Estimates, from a fitted model

For each compound: ML-estimated band gap [eV]; ML-estimated polycrystalline shear modulus [GPa]; ML-estimated atomic volume [Å³ per atom]; ML-estimated T_m [K]
MgNd2NiS5 (I4/mcm) = 1.29 37.8 20 1600
SrTbPO = 1.88 50.1 21 2200
PdS₀.₄O₀.₆ = 0.92 35.2 14.2 1400
potassium titanium tantalum sulfide (KTiTa₂S₈) = 1.09 16.8 24 1200
CAs₃N₂Br₁₃ = 2.89 4.87 31 340
CsSmZn₀.₉₇Mg₀.₀₃Te₃ (Cmcm, no. 63) = 1.74 12.4 36 1400
sodium iridium sulfide (NaIrS₂) = 1.35 41.4 17.8 1500
GaSb₀.₉₉P₀.₀₁ = 0.68 33.9 28 960
BaFe₂S₁.₉₄Se₀.₀₆O = 0.70 25.1 20 1500
AsPSe = 1.76 12.4 25 690
CrSe₀.₉₄Te₀.₀₆F = 1.42 26.5 17.0 1300
MnAlO3 = 1.99 102 9.5 1900
ErCoO₁.₅Se₁.₅ = 0.62 36.5 16.2 1500
GeRhSe₃ (Pnma, no. 62) = 1.09 22.9 22 1100
Rb2VLiSe4 = 1.66 7.2 31 950
InO6Sb0.9P0.1Sr2 = 4.09 73 13.2 2100
ZnSc₂S₃.₃Se₀.₇ = 1.89 32.9 21 1700
Na₃WBrO₄ (P4/nmm, no. 129) = 4.79 17.9 17.6 1100
Rb2Ga2O5 = 4.00 26.5 16.5 1300
Cs2CuCl3.3Br0.7 = 1.99 5.9 33 680
Li₂ZnGe₀.₈₅Sn₀.₁₅S₄ = 2.99 20.5 20 1200
FeMoO5 = 2.02 24.9 15.0 1200
gallium indium nitride (Ga₀.₈₅In₀.₁₅N) (R3m, no. 160) = 2.67 100 12.0 2000
Y₀.₉₈Ca₀.₀₀₃Ba₀.₀₀₇La₀.₀₁AlO₃ = 7.45 121 10.3 2100